Surrogate-model predictions for materials that may not exist (not calculations)

With ML-DFT (r2SCAN), we obtain for tetragonal Ni5ZnPd (space group No. 123) a states at the Fermi level of 0.9 per eV per atom.